(012)-oriented YPtAl surface in Pmma, #51
functional: ML-r²SCAN
r²SCAN ΔE_ads(F): -2.75 eV

Ag₃Sn(100)/MgO₂H₂(0001) stack
functional: ML-r2SCAN+rVV10 with HSE06 band edges
remark: this method failed a lab check
Φ_Bn: 4.97 eV

RuAl(110) on InTaO4(010) (wolframite structure)
functional: ML-r2SCAN+rVV10
remark: this method failed a lab check
work of separation: 1.70 J/m²

RhGa₄Al in I4/mcm, #140
functional: ML-r²SCAN
predicted bandgap energy: 0.00 eV

CoAl(110)/Cu₂O(111)
functional: ML-r2SCAN+rVV10 with HSE06 band edges
Φ_Bn: 0.95 eV

(110)-oriented Ca₄C₃ surface in C2/m, #12
functional: ML-r²SCAN
work function Φ: 2.80 eV

RbAg₃S₂ in C2/m, #12
functional: ML-r²SCAN
hole effective mass: 0.85 m_e

Y4GeP2O in P2/m
functional: ML-r2SCAN+rVV10
ω_p: 1.96 eV